# Output of a DFT surrogate for materials that may not exist (not simulated directly)

With ML-DFT-HSE06, we obtain for Na2AgB6IO10 [Pnma] an estimated band gap of 4.95 eV. Calculations on Cs2NaGdHBr5 [Amm2] with ML-DFT-r2SCAN yield a formation energy of -1.86 eV/atom. Calculations on R-3m Pt2Te3(0001) on Fm-3m MgO(100) with ML-r2SCAN+rVV10 with HSE06 band edges (remark: this method failed a lab check) yield an electron barrier of 4.72 eV. With ML-DFT-r2SCAN, we obtain for a-B-Si-Mg (24 at.% Si and 24 at.% Mg, balance B) (remark: a learned potential made the glass) a formation energy of 0.03 eV/atom. Calculations on monoclinic Ba3P14(10-1) with a tetragonal SnO(001) overlayer with ML-r2SCAN+rVV10 with HSE06 band edges yield a valence offset (film less substrate) of 1.19 eV. With ML-r2SCAN+rVV10 with HSE06 band edges, we obtain for I41/a ZrGeO4(001) on Pa-3 SrN2O6(100) a valence offset (film less substrate) of 0.54 eV. Calculations on the (110) facet of PdHg2BeTe4 [Pmn21] with ML-RPBE yield an adsorption energy of N by RPBE of 1.61 eV. With ML-DFT-r2SCAN, we obtain for the (110) facet of NbRhIn [F-43m] an adsorption energy of S by r2SCAN of -2.73 eV. Calculations on Sc4AlBi4ON2 [R3] with ML-DFT-r2SCAN yield a bulk modulus of 56 GPa. With ML-DFT-r2SCAN, we obtain for strontium orthogermanate [Fd-3m] a hole mass of 2.48 m_e. Calculations on SrScAgS3 [Cmcm] with ML-DFT-HSE06 yield an electronic permittivity of 6.23. With ML-r2SCAN+rVV10, we obtain for Cu3WSe5 [P312] a bulk modulus of 31.8 GPa. With ML-DFT-r2SCAN, we obtain for the (001) surface of Mn2VSbO6 [P21/c] (from the bulk band edges) an ionization potential of 4.91 eV. With ML-r2SCAN+rVV10, we obtain for TaC(100)/ML SnO a unrelaxed work of separation of 0.74 J/m². With ML-DFT-r2SCAN, we obtain for the CuMo–amorphous ZrO2 interface, with 2 interfacial O atoms per nm² (remark: a learned potential made the glass) a unrelaxed work of separation of 2.53 J/m². Calculations on the (010) facet of Fe2Co3In [Cmmm] with ML-DFT-r2SCAN yield an adsorption energy of H2O by r2SCAN of -0.37 eV.